Estimates, from a fitted model

# ML-estimated energy gap [electronvolts]; ML-estimated bulk modulus [gigapascals]
Zn2GdInSe5 is 2.09, 49.0
K3Ga2.1Al0.9Ge7Se20 is 2.37, 24.2
Cu2ZnSn0.21Ge0.79S4 is 1.98, 81
Rb2Na3InO4 is 3.25, 46.3
SrMgSO is 4.21, 73
NiPd3O4 is 0.98, 182
CoBr2O6 is 3.73, 23.9
In0.2Ga0.55As0.45P0.8 is 1.25, 63
Y0.2Al0.8N is 4.48, 168
BiZnAsO is 0.66, 58
CsGeAlSe4 [P21/c, monoclinic] is 2.55, 16.9
LuKTe2O8 is 3.16, 86
In0.73Ga0.27P is 1.67, 72
Na2Ti3Te7 is 0.13, 29.6
Zn0.84Sn0.16S is 2.71, 56
Rb2SrSeBr8 is 2.48, 14.4